crystal & space group & theory & states at the Fermi level [per eV per atom] \\
\hline
cubic AlZnMg & F$\bar{4}$3m & ML-r2SCAN meta-GGA & 0.329 \\
Eu2MgReO6 & P21/c & ML-r2SCAN meta-GGA & 0.85 \\
hexagonal GaMnV$_{4}$C$_{2}$ & P$\bar{6}$m2 & ML-r2SCAN meta-GGA & 0.491 \\
rhombohedral Sn$_{2}$Ir$_{7}$Y$_{3}$ & R$\bar{3}$m & ML-r2SCAN meta-GGA & 0.73 \\
cubic ZnAu$_{3}$Te$_{4}$ & P$\bar{4}$3m & ML-r2SCAN+rVV10 & 0.551 \\
Y16Zn3Ga21Ge8Ru32 & F-43m & ML-r2SCAN meta-GGA & 0.514 \\
Y4SiSbN & Cmcm & ML-r2SCAN+rVV10 & 0.545 \\
orthorhombic Pd$_{2}$LaGeP & Pmmm & ML-r2SCAN meta-GGA & 0.348 \\
LuNi2SbPd2 & Fddd & ML-r2SCAN meta-GGA & 0.489 \\
hexagonal Ra$_{19}$Sr$_{5}$Si$_{12}$ & P$\bar{6}$2m & ML-r2SCAN meta-GGA & 0.0676 \\
ErCu4Si2 & C2/m & ML-r2SCAN meta-GGA & 0.265 \\
Sc3NiPt2Zn3 & P-62m & ML-r2SCAN meta-GGA & 0.72 \\
orthorhombic CuMn$_{2}$Mg$_{2}$Y$_{3}$Se & Amm2 & ML-r2SCAN meta-GGA & 0.577 \\
tetragonal PtHf$_{2}$B$_{2}$ & P4/mbm & ML-r2SCAN meta-GGA & 0.366 \\
orthorhombic Al$_{2}$Cu$_{3}$Y & Cmmm & ML-r2SCAN meta-GGA & 0.354 \\
GdNbCo21Ge7 & Fmmm & ML-r2SCAN meta-GGA & 0.625 \\
rhombohedral Rh$_{4}$MnLa$_{3}$ & R$\bar{3}$m & ML-r2SCAN meta-GGA & 0.367 \\
trigonal PtCuInSc$_{4}$F & P$\bar{3}$m1 & ML-r2SCAN meta-GGA & 0.568 \\
orthorhombic GaTl$_{3}$Ra$_{8}$C$_{4}$S$_{4}$ & Cmmm & ML-r2SCAN meta-GGA & 0.173 \\
YNbRu & Pmmn & ML-r2SCAN meta-GGA & 0.77 \\
monoclinic Ga$_{3}$Sr$_{4}$Sb$_{4}$ & C2/m & ML-r2SCAN meta-GGA & 0.198 \\
InTi4Te8 & F-43m & ML-r2SCAN+rVV10 & 0.191 \\
rhombohedral Mg$_{12}$Bi$_{5}$Zr$_{2}$ & R$\bar{3}$m & ML-r2SCAN meta-GGA & 0.350 \\
trigonal Al$_{8}$Zr$_{3}$Sc & P3m1 & ML-r2SCAN meta-GGA & 0.431 \\
tetragonal Ga$_{4}$Ag$_{2}$Ge$_{6}$IrOs$_{3}$ & P4/nmm & ML-r2SCAN meta-GGA & 0.231 \\
orthorhombic Ga$_{4}$AgPtY$_{2}$ & Amm2 & ML-r2SCAN meta-GGA & 0.245 \\
orthorhombic Al$_{11}$Ta$_{4}$Zn$_{9}$ & Cmmm & ML-r2SCAN meta-GGA & 0.246 \\
RaCu4In2 & I4/mmm & ML-r2SCAN meta-GGA & 0.367 \\
orthorhombic Ru$_{2}$NiYb & Cmcm & ML-r2SCAN meta-GGA & 1.30 \\
tetragonal Ag$_{3}$Pt$_{12}$Cr & P4/mmm & ML-r2SCAN meta-GGA & 1.00 \\
hexagonal Au$_{9}$Pd$_{5}$Ga$_{2}$Y$_{4}$ & P6$_{3}$/mmc & ML-r2SCAN meta-GGA & 0.408 \\
cubic Sn$_{3}$Ag$_{3}$Ga$_{2}$Yb & Pn$\bar{3}$m & ML-r2SCAN meta-GGA & 0.458 \\